These calculated values have been blurred a little, so none is exact

## bulk 2H-WSe2, diffusion of interstitial Ta, q=0, unpaired electrons: 5
approximate r2SCAN results
remark: If the spin changes on the way, to 1 unpaired electrons, the barrier in r2SCAN could be as low as 1.43 eV; If the spin changes on the way, to 3 unpaired electrons, the barrier in r2SCAN in the smaller cell could be as low as 1.36 eV
barrier to migration along the (0 0 1) plane: 1.58 eV

## zinc-blende ZnTe, V_Zn-mediated Sn_Zn diffusion, q=0
approximate HSE06 results
migration barrier in all three dimensions: 1.76 eV

## orthorhombic Si2N2O, diffusion of interstitial Mg, q=+2
approximate r2SCAN results
ΔEm ([0 0 1] direction): 0.61 eV

## ZnO in P63mc, Mo migration by the interstitial mechanism, wurtzite, charge +3, unpaired electrons: 3
approximate r2SCAN results
remark: In r2SCAN a form with the displaced host atom further from the guest, or the host further rearranged, lies up to 0.2 eV below the lowest compact form
barrier to migration along the (0 0 1) plane: 1.07 eV

## β-Ga2O3, V_Ga-mediated In_Ga diffusion, q=-3
approximate r2SCAN results
remark: The r2SCAN search in the smaller supercell gave a path whose top lies 0.4 eV above this path's highest saddle in that same cell
ΔEm ([0 1 0] direction): 1.5 eV

## diamond-cubic C, diffusion of interstitial Al, q=+1
approximate r2SCAN results
migration barrier in all three dimensions: 0.63 eV

## fcc Ag, V_Ag-mediated Zr_Ag diffusion
approximate r2SCAN results
migration barrier in all three dimensions: 1.48 eV

## anatase TiO2, V_Ti-mediated W_Ti diffusion, q=-2
approximate r2SCAN results
ΔEm ([1 0 0] direction): 2.41 eV

## 4H-SiC, diffusion of interstitial Zr, q=0, unpaired electrons: 2
approximate r2SCAN results
remark: If the spin changes on the way, to 0 unpaired electrons, the barrier in r2SCAN could be as low as 1.45 eV; If the spin changes on the way, to 0 unpaired electrons, the barrier in HSE06 could be as low as 1.50 eV
barrier to migration along the (0 0 1) plane: 2.31 eV